# ML estimates for possibly hypothetical materials (not calculations)

[ML-r2SCAN] ZrGaCuSe₃ (Cmcm), temperature: 300: isotopically pure average lattice thermal conductivity at 300 K (r2SCAN, BTE) = 1.12 W/(m·K)
[ML-r²SCAN+rVV10] Tl₂ULiBa₂Te₆ (I4̄), T = 300 K: k_L (no isotope scattering) = 0.44 W/(m·K)
[ML-r²SCAN+rVV10] SmCsSiS₄ (P2₁2₁2₁), temperature: 300: isotopically pure average lattice thermal conductivity at 300 K (r2SCAN, BTE) = 0.92 W/(m·K)
[ML-r²SCAN+rVV10] SrCaZnSb2 (Cmc21), at 300 K: k_L (no isotope scattering) = 1.77 W/(m·K)
[ML-r2SCAN] TaSc₃O₇ (C222₁), T = 300 K: k_L (no isotope scattering) = 2.92 W/(m·K)
[ML-r²SCAN+U+rVV10] HfZnBr₆ (P3̄1c), T = 300 K: k_L (no isotope scattering) = 0.81 W/(m·K)
[ML-r2SCAN] KSbO₂ (Pbcn), T = 300 K: k_L (no isotope scattering) = 1.91 W/(m·K)
[ML-r2SCAN] VY₃DyCa₃O₁₆ (P1̄), T = 300 K: k_L (no isotope scattering) = 2.81 W/(m·K)
[ML-r2SCAN] BeSe (P4/m), temperature: 300: isotopically pure average lattice thermal conductivity at 300 K (r2SCAN, BTE) = 34 W/(m·K)
[ML-r²SCAN+rVV10] Zr₃ThS₈ (P3̄m1), temperature: 300: isotopically pure average lattice thermal conductivity at 300 K (r2SCAN, BTE) = 6.1 W/(m·K)
[ML-r²SCAN+rVV10] BiInAg₂Te₄ (I4̄): isotopically pure average lattice thermal conductivity at 300 K (r2SCAN, BTE) = 0.58 W/(m·K)
[ML-r²SCAN+rVV10] SnCdN₂ (I4̄2d): isotopically pure average lattice thermal conductivity at 300 K (r2SCAN, BTE) = 28.7 W/(m·K)
[ML-r²SCAN+rVV10] InZn₂SbN₄ (I4̄): isotopically pure average lattice thermal conductivity at 300 K (r2SCAN, BTE) = 46 W/(m·K)
[ML-r2SCAN] ZnMg₂S₃ (Cc), T = 300 K: k_L (no isotope scattering) = 13.7 W/(m·K)
[ML-r²SCAN+rVV10] KNbSe3 (P21/c), at 300 K: k_L (no isotope scattering) = 0.67 W/(m·K)
[ML-r2SCAN] Sc3In2Au3CO14 (Pnma): isotopically pure average lattice thermal conductivity at 300 K (r2SCAN, BTE) = 4.4 W/(m·K)